{"formula": "Ba₂Mg₁₂Pt₇", "sg": "P6̄", "xc": "ML-DFT-PBEsol", "estimated bandgap energy [eV]": 0.00}
{"formula": "SrCuW₂O₈", "sg": "P1̄", "case": "300 K", "xc": "ML-DFT (r2SCAN)", "isotopically pure lattice thermal conductivity [W m⁻¹ K⁻¹]": 2.63}
{"formula": "Gd₃Sc₂SiPt₂NO₁₂", "sg": "Cmc2₁", "xc": "ML-DFT (r2SCAN)", "estimated bandgap energy [eV]": 1.86}
{"formula": "YOF", "sg": "R-3m", "xc": "ML-DFT (r2SCAN)", "ΔE_f [eV per atom]": -3.92}
{"formula": "W3Ti2", "sg": "I4/mmm", "case": "(110) surface", "xc": "ML-r2SCAN+rVV10", "specific surface energy [J/m^2]": 3.00}
{"formula": "Cs₂Ti₃O₆(O₂)", "sg": "P2₁/m", "xc": "ML-r2SCAN0", "electronic dielectric constant": 3.05}
{"formula": "a-Zn–Sn–Al–O (23.2 at.% Zn, 12.6 at.% Sn, 6.3 at.% Al and 57.9 at.% O)", "xc": "ML-DFT (r2SCAN)", "remark": "a learned potential made the glass", "static dielectric constant": 13.3}
{"formula": "Ba₃In₄O₉", "sg": "P1̄", "xc": "ML-DFT (r2SCAN)", "mean κ_lat at 300 K with no phonon–isotope scattering (r2SCAN phonon BTE) [W m⁻¹ K⁻¹]": 1.70}
{"formula": "alpha-magnesium sesquicarbide", "case": "C-site vacancy", "xc": "ML-DD-RSH-CAM", "remark": "further charges may be stable", "trap level E_t − E_v (0/-1) [eV]": 2.46}
{"formula": "(101̄0) MgAlGaW₂O₁₀ surface", "sg": "P3̄m1", "xc": "ML-DFT (r2SCAN)", "IP [eV]": 7.91}
{"formula": "CO₂ (carbon dioxide)", "sg": "R3̄c", "case": "(101̄4) facet", "xc": "ML-DFT (r2SCAN)", "specific surface energy [J/m^2]": 0.06}
{"formula": "MgIrCl₆", "sg": "C2/m", "xc": "ML-r2SCAN+rVV10", "ΔE_f [eV per atom]": -1.20}